Machine-learning estimates, not calculations

4H-silicon carbide, Re–vacancy pair moving on the C sublattice, charge state 0; estimated r2SCAN; migration barrier: 4.18 eV
h-boron nitride, nearest-neighbor N_B–Zr_B pair; ML-HSE06; binding energy (positive if they attract) (N_B(0) + Zr_B(0) → N_B–Zr_B(0)): 1.82 eV
baddeleyite-type hafnium oxide, nearest-neighbor Cu_i–Li_i pair; estimated HSE06; binding energy (positive if they attract) (Cu_i(+3) + Li_i(+1) → Cu_i–Li_i(+4)): -0.4 eV
monoclinic zirconia, nearest-neighbor S_O–Ti_Zr pair; surrogate HSE06; binding energy (positive if they attract) (S_O(+4) + Ti_Zr(0) → S_O–Ti_Zr(+4)): 1.25 eV
c-indium oxide, nearest-neighbor Br_O–Sn_In pair; estimated HSE06; binding energy (positive if they attract) (Br_O(+1) + Sn_In(+1) → Br_O–Sn_In(+2)): -0.59 eV
rutile titanium dioxide in P42/mnm, No. 136, nearest-neighbor Cl_O–Nb_Ti pair; surrogate HSE06; binding energy (positive if they attract) (Fermi level at mid-gap): -0.15 eV
α-Al2O3 in R-3c, Se on O's site next to interstitial Cu; ML-estimated HSE06; binding energy (positive if they attract) (Se_O(0) + Cu_i(-1) → Se_O–Cu_i(-1)): 0.88 eV
wurtzite gallium nitride in P63mc, No. 186, nearest-neighbor Be_Ga–N_i pair; surrogate HSE06; binding energy (positive if they attract) (Be_Ga(-1) + N_i(0) → Be_Ga–N_i(-1)): 0.94 eV
diamond cubic silicon in Fd-3m, No. 227, nearest-neighbor Mn_i–Si_i pair; ML-HSE06 (remark: shallow levels aren't counted); transition level above valence band (0/-1): 1.13 eV
alpha-quartz SiO2 in P3221, Al on Si's site next to interstitial H; surrogate HSE06; binding energy (positive if they attract) (Al_Si(-1) + H_i(-1) → Al_Si–H_i(-2)): -0.9 eV
wurtzite aluminum nitride in P63mc, No. 186, nearest-neighbor Cl_N–Mn_Al pair; estimated HSE06 (remark: shallow levels aren't counted); transition level below conduction band (+1/0): 0.61 eV
zircon-type hafnium silicate, Mn_i migration, charge state +3; ML-predicted HSE06; migration barrier: 0.74 eV
bixbyite yttrium oxide, Nb_i migration, charge state +1; ML-r2SCAN; migration barrier: 1.98 eV
cubic gallium arsenide, nearest-neighbor C_As–Ga_As pair; ML-estimated HSE06; binding energy (positive if they attract) (C_As(-1) + Ga_As(+1) → C_As–Ga_As(0)): 0.48 eV
3C-gallium phosphide, nearest-neighbor Hf_Ga–Li_Ga pair; surrogate HSE06; binding energy (positive if they attract) (Hf_Ga(+1) + Li_Ga(-1) → Hf_Ga–Li_Ga(0)): 0.51 eV
zinc-blende ZnTe, Br_i migration, charge state +1; ML-estimated r2SCAN; migration barrier: 0.67 eV